Learned estimates of DFT results for possibly hypothetical materials.

We ran ML-DFT (r2SCAN) on crystalline ScWN2 on amorphous Al2O3 with 4.5 O/nm² between them (remark: a learned potential made the glass) and found that its unrelaxed Wad is 4.12 J/m².